These calculated values have been blurred a little, so none is exact

The B_Si substitutional defect next to the B_Si substitutional defect in α-quartz SiO2 (P3221) was studied in approximate HSE06, where its -1/-2 level, VBM-referenced equals 3.99 eV.

Within approximate HSE06, the H interstitial next to Sr substituting for Hf in HfZrO4 (Pc) (an ordered alloy) is found to have a -1/-3 transition level relative to the CBM (downward) of 1.32 eV.